Al0.4375Ga0.5625As/Zn0.4375Cd0.5625S interface, coherently strained to (110)-oriented AlAs | ML-HSE06 + SOC (remark: this method failed a lab check) | valence band step from Zn0.4375Cd0.5625S to Al0.4375Ga0.5625As: 1.33 eV
BeSe2 in Pbca, (210) face | ML-r2SCAN | VBM depth below vacuum: 5.65 eV
PtSi3As2 in P1, N incorporated on the As sublattice (NAs), at the chemical potential limit most favorable to the defect | ML-r2SCAN with HSE06 band edges (remark: further charges may be stable) | E_form (E_F at midgap): 2.40 eV
La2CuTe4 in P21/c | ML-r2SCAN (remark: without LO-TO splitting) | highest optical phonon frequency at Γ: 184 cm⁻¹
CeTe3O8 in Ia-3, neutral Te vacancy (VTe), Te-rich conditions | ML-r2SCAN | formation enthalpy: 5.76 eV
Cu5TeS3 in R3m, (11-23) face | ML-r2SCAN+rVV10 | γ_surf: 0.53 J m⁻²
Fr4Nb2Ge3Te3O24 in C2/m, (20-1) surface | ML-r2SCAN | γ_surf: 0.57 J m⁻²
monolayer Bi2Te3 on Sn(100) | ML-r2SCAN+rVV10 with HSE06 band edges (remark: this method failed a lab check) | Schottky barrier to the conduction band: -0.65 eV
a-Al0.7Ca0.3O1.35 in contact with GaN | ML-r2SCAN with hybrid band edges (remark: a learned potential made the glass; this method failed a lab check) | conduction band step from GaN to Al0.7Ca0.3O1.35: 2.23 eV
Mn8Te21 in P-1 | ML-r2SCAN+U | formation energy per atom: -0.31 eV atom⁻¹
NaInSn2O6 in C2/c | ML-r2SCAN (remark: without LO-TO splitting) | highest optical phonon frequency at Γ: 756 cm⁻¹
(Ba,Sc)O_x-inserted amorphous SiO2/HfO2 (inserted cations: 75% Ba, 25% Sc) | ML-r2SCAN (remark: a learned potential made the glass; this method failed a lab check; the HfO2 is largely crystalline) | ΔV_T: -1.135 V